Crystal  Method  Remark  Result
interface of AlAs1−xSbx (x = 0.3125) with InxAl1−xP (x = 0.3125) on a (001) InP substrate  ML-HSE06 with spin–orbit coupling  this method failed a lab check  valence band discontinuity ΔE_v (positive if higher in AlAs0.6875Sb0.3125) 0.46 eV
interface of CdSe with ZnSe1−xTex (x = 0.625) on a (110) Si substrate  ML-HSE06 with spin–orbit coupling  this method failed a lab check  valence band discontinuity ΔE_v (positive if higher in CdSe) -0.56 eV
GaP/In0.5Al0.5As0.125P0.875 on InP(001)  ML-HSE06 with spin–orbit coupling  this method failed a lab check  valence band discontinuity ΔE_v (positive if higher in GaP) 0.47 eV
interface of InxGa1−xSb (x = 0.4375) with AlSb on a (001) In0.1875Al0.8125Sb substrate  ML-HSE06 with spin–orbit coupling  this method failed a lab check  valence band discontinuity ΔE_v (positive if higher in In0.4375Ga0.5625Sb) 0.47 eV
interface of InAs1−xPx (x = 0.375) with AlSb on a (001) InP substrate  ML-HSE06 with spin–orbit coupling  this method failed a lab check  valence band discontinuity ΔE_v (positive if higher in InAs0.625P0.375) -0.52 eV
CdS0.625Te0.375/Hg0.375Cd0.625Se0.5625Te0.4375 on CdTe(110)  ML-HSE06 with spin–orbit coupling  this method failed a lab check  valence band discontinuity ΔE_v (positive if higher in CdS0.625Te0.375) -0.18 eV
interface of In0.5625Al0.0625Ga0.375As with In0.4375Ga0.5625As0.8125P0.1875 on a (001) In0.6875Al0.3125As substrate  ML-HSE06 with spin–orbit coupling  this method failed a lab check  valence band discontinuity ΔE_v (positive if higher in In0.5625Al0.0625Ga0.375As) -0.05 eV
Al0.125Ga0.875N/In0.25Ga0.75N on Al0.1875Ga0.8125N(10−10)  ML-HSE06 with spin–orbit coupling  this method failed a lab check  valence band discontinuity ΔE_v (positive if higher in Al0.125Ga0.875N) -0.37 eV
interface of InxAl1−xAs (x = 0.875) with CdxMg1−xSe (x = 0.0625) on a (001) InP substrate  ML-HSE06 with spin–orbit coupling  this method failed a lab check  valence band discontinuity ΔE_v (positive if higher in In0.875Al0.125As) 1.77 eV
interface of GaN with In0.375Al0.1875Ga0.4375N on a (0001) ZnO substrate  ML-HSE06 with spin–orbit coupling  this method failed a lab check  valence band discontinuity ΔE_v (positive if higher in GaN) -0.16 eV
interface of AlxGa1−xSb (x = 0.625) with InP on a (001) GaSb substrate  ML-HSE06 with spin–orbit coupling  this method failed a lab check  valence band discontinuity ΔE_v (positive if higher in Al0.625Ga0.375Sb) 0.58 eV
interface of In0.875Ga0.125As0.8125P0.1875 with InAs1−xPx (x = 0.1875) on a (001) GaSb substrate  ML-HSE06 with spin–orbit coupling  this method failed a lab check  valence band discontinuity ΔE_v (positive if higher in In0.875Ga0.125As0.8125P0.1875) 0.05 eV
Al0.3125Ga0.6875P0.6875Sb0.3125/In0.1875Al0.8125As on In0.375Al0.625As(001)  ML-HSE06 with spin–orbit coupling  this method failed a lab check  valence band discontinuity ΔE_v (positive if higher in Al0.3125Ga0.6875P0.6875Sb0.3125) 0.51 eV
In0.625Al0.375As0.875Sb0.125/Cd0.375Mg0.625Se on Zn0.25Cd0.75Se(001)  ML-HSE06 with spin–orbit coupling  this method failed a lab check  valence band discontinuity ΔE_v (positive if higher in In0.625Al0.375As0.875Sb0.125) 1.40 eV
interface of In0.1875Ga0.8125As0.25Sb0.75 with InxGa1−xSb (x = 0.125) on a (001) GaSb substrate  ML-HSE06 with spin–orbit coupling  this method failed a lab check  valence band discontinuity ΔE_v (positive if higher in In0.1875Ga0.8125As0.25Sb0.75) -0.11 eV
GaAs0.375P0.625/InP on InP(001)  ML-HSE06 with spin–orbit coupling  this method failed a lab check  valence band discontinuity ΔE_v (positive if higher in GaAs0.375P0.625) 0.49 eV